Estimated by a model fitted to DFT

- cubic FeNi₃(110) on top of full-Heusler Co₂FeAl(110): ML-estimated r2SCAN+rVV10 work of separation 4.22 J/m²